Q: What does ML-r2SCAN+rVV10 with HSE06 band edges give for TlInSe2(100) covered by CuTe(001), fit 4 (remark: this method failed a lab check)?
A: The n-type Schottky barrier height is 0.20 eV.

Task: estimate the ML-r²SCAN result for Ba3LaCuAs4 [Pc].
Answer: hole effective mass 0.80 m_0

Q: What does ML-r²SCAN give for a hexagonal TiPd4Pt2W5(10-10) slab [P6_3/m, #176]?
A: The E_surf is 2.43 J m-2.

Task: estimate the ML-r2SCAN+rVV10 with HSE06 band edges result for Pm-3m BaZrO3(110) on P-4m2 AlInAs2(100) [zincblende (110)].
Answer: hole barrier from BaZrO3 into AlInAs2 -3.51 eV

Task: estimate the ML-r²SCAN result for a-SiO2/a-HfO2 (oxide layer: 50% Al + 50% V) (remark: a learned potential made the glass; this method failed a lab check; the HfO2 is largely crystalline).
Answer: change in threshold voltage 0.029 V

Task: estimate the ML-r²SCAN result for hexagonal Ti3CrIn3Si2Ni [P-6m2, #187].
Answer: bulk modulus B_0 110 GPa

Q: What does ML-r²SCAN give for hexagonal Sc3NiInS7 [P6_3, #173] (remark: without LO-TO splitting)?
A: The maximum zone-center phonon frequency (no LO-TO splitting) is 381 cm^-1.

Q: What does ML-r²SCAN give for Sc3TaOs4 [Im-3m]?
A: The predicted E_g is 0.00 eV.

Q: What does ML-r²SCAN give for hexagonal LaAuAl [P-62m, #189]?
A: The plasma frequency is 2.97 eV.

Q: What does ML-r²SCAN give for orthorhombic Zr3Cu [Cmcm, #63]?
A: The plasma frequency is 2.56 eV.

Q: What does ML-r²SCAN give for orthorhombic Au2Al3Si [Pmm2, #25]?
A: The plasma frequency is 6.13 eV.

Task: estimate the ML-BEEF-vdW, on RPBE's structures result for a tetragonal Cr2InSb(001) slab [P4/nmm, #129].
Answer: H adsorption energy (BEEF-vdW) 0.12 eV

Q: What does ML-RPBE give for a tetragonal Sr4PdPt(111) slab [P4/mmm, #123]?
A: The adsorption energy of CO calculated with the RPBE functional is -1.00 eV.

Task: estimate the ML-r2SCAN+rVV10 with HSE06 band edges result for Pnma LaYO3(100) on Fm-3m HfO2(110), fit 3.
Answer: hole barrier from LaYO3 into HfO2 -0.37 eV

Q: What does ML-r2SCAN+U give for tetragonal Sr2CaCu2HgO6 [P4/mmm, #123]?
A: The predicted E_g is 0.67 eV.

Q: What does an ML model of a dielectric-dependent hybrid + spin-orbit coupling give for the β-(InxGa1−x)2O3 (x = 0.125)/β-Al0.25In0.5Ga1.25O3 heterojunction (substrate: β-Ga2O3(−201)) (remark: this method failed a lab check)?
A: The hole barrier from β-In0.25Ga1.75O3 into β-Al0.25In0.5Ga1.25O3 is -0.24 eV.

Task: estimate the ML-r²SCAN result for a HfPd3 contact to GaN(000-1).
Answer: γ_int 1.68 J m-2

Task: estimate the ML-r2SCAN+rVV10 result for orthorhombic LaKS3 [Cmc2_1, #36].
Answer: predicted E_g 1.90 eV

Q: What does ML-HSE06 give for La5UW3N13 [Pnma]?
A: The predicted E_g is 2.29 eV.

Q: What does ML-r²SCAN give for cubic Na10SrSi12 [I-43m, #217]?
A: The shear modulus μ is 16.5 GPa.

Task: estimate the ML-r²SCAN result for the NbSi3/a-Al2O3 interface (remark: a learned potential made the glass; this method failed a lab check).
Answer: effective work function of the metal on the dielectric 4.15 eV

Task: estimate the ML-r²SCAN result for cubic La3GdO [Pm-3m, #221].
Answer: predicted E_g 0.00 eV

Q: What does ML-r2SCAN+rVV10 give for a cubic Ga4AsP3(100) slab [P-43m, #215] (from the bulk band edges)?
A: The VBM depth below vacuum is 5.07 eV.

Q: What does ML-PBEsol give for monoclinic Al6Fe3Cu [C2/m, #12]?
A: The shear modulus μ is 85 GPa.